ML-r2SCAN+U, of the electrons alone, at long wavelengths gives Ba3PoP2O11 [C2/m] a refractive index anisotropy (Δn) of 0.122. ML-r2SCAN + spin-orbit coupling gives SrSeO4 [P-1] a spin-splitting coefficient α_CB of 0.0000 eV Å. ML-r2SCAN predicts that ScRh4In [F-43m] has a luminous transmittance of a 10 nm thick film of 15.1 %. ML-r2SCAN gives Tl2BaF4 [Pca2_1] a predicted minimum direct energy gap of 3.80 eV.